Machine-learning estimates, not calculations

| Formula | Case | Functional | Result |
|---|---|---|---|
| ferroelectric orthorhombic HfO2 | C_O-F_i pair | ML-estimated HSE06 | pair binding energy (C_O(-2) + F_i(-1) → C_O–F_i(-3)) 0.01 eV |
| ZnO | vacancy-mediated N_O (V_O partner) carrying total charge -1, wurtzite | surrogate HSE06 | energy barrier for diffusion (excluding formation) 2.79 eV |
| Ge-I | substitutional Al on the Ge site adjacent to the In-on-Ge substitution | ML-predicted HSE06 | binding energy (positive if they attract) (Al_Ge(-1) + In_Ge(-1) + 2 h⁺ → Al_Ge–In_Ge(0)) -0.12 eV |
| cubic Sc2O3 | nearest-neighbor pair of Cd substituting for Sc and an Ag atom occupying a Sc site | ML-predicted HSE06 | binding energy of the pair in charge state -1 0.38 eV |